Crystal & Space group & System & Method & Ionisation energy [eV] \\
\hline
Zn$_2$MnPN$_4$ & I$\bar{4}$2m, #121 & (102) face & ML-r2SCAN+rVV10 & 5.03 \\